Machine-learning estimates, not calculations

P6/mmm YCo5(10-10) on Im-3m Na(110) by ML-predicted r2SCAN+rVV10 → work per unit area to separate the interface into two free surfaces 1.74 J/m²
LaOCl(001)/ZrCl₂(0001) interface by ML-predicted r2SCAN+rVV10 → work per unit area to separate the interface into two free surfaces 0.23 J/m²
Pd(111)/Ti₂GaN(0001) interface by ML-predicted r2SCAN+rVV10 → work per unit area to separate the interface into two free surfaces 5.77 J/m²
Ca₂Sn(100)/BeO(101̄0) interface by ML-predicted r2SCAN+rVV10 → work per unit area to separate the interface into two free surfaces 0.91 J/m²
Mg(101̄1)/TaP(103) interface by ML-predicted r2SCAN+rVV10 → work per unit area to separate the interface into two free surfaces 1.86 J/m²
TiNiSn(110)/Ba₂BiSbO₆(011̄2) interface by ML-predicted r2SCAN+rVV10 → work per unit area to separate the interface into two free surfaces 1.4 J/m²
C2/m Nb6C5(021) on P63/mmc Re(0001) by ML-predicted r2SCAN+rVV10 → work per unit area to separate the interface into two free surfaces 4.21 J/m²
CuMnAs(100)/Mg₂PN₃(100) interface by ML-predicted r2SCAN+rVV10 (remark: this method failed a lab check: work of separation) → work per unit area to separate the interface into two free surfaces 1.16 J/m²
P42/mnm MoO2(001) on Ia-3 Sc2O3(100) by ML-predicted r2SCAN+rVV10 (remark: this method failed a lab check: work of separation) → work per unit area to separate the interface into two free surfaces 1.9 J/m²
NiSb₂(101)/PrOBr(001) interface by ML-predicted r2SCAN+rVV10 (remark: this method failed a lab check: work of separation) → work per unit area to separate the interface into two free surfaces 0.24 J/m²
Fm-3m TiC(100) on Fm-3m Rb2SnCl6(100) by ML-predicted r2SCAN+rVV10 (remark: this method failed a lab check: work of separation) → work per unit area to separate the interface into two free surfaces 0.23 J/m²
BeTe(110)/YScO₃(110) interface by ML-predicted r2SCAN+rVV10 → work per unit area to separate the interface into two free surfaces 0.43 J/m²
Fd-3m LuRh2(100) on Pm-3m PrCd(100) by ML-predicted r2SCAN+rVV10 → work per unit area to separate the interface into two free surfaces 3.75 J/m²
Pm-3m LaZn(100) on Immm Ti3B4(001) by ML-predicted r2SCAN+rVV10 → work per unit area to separate the interface into two free surfaces 2.78 J/m²
BaGeF₆(101̄0)/hexagonal CdSe(112̄0) interface by ML-predicted r2SCAN+rVV10 → work per unit area to separate the interface into two free surfaces 0.33 J/m²
V₃B₄(001)/V₃B₂(100) interface by ML-predicted r2SCAN+rVV10 → work per unit area to separate the interface into two free surfaces 6.25 J/m²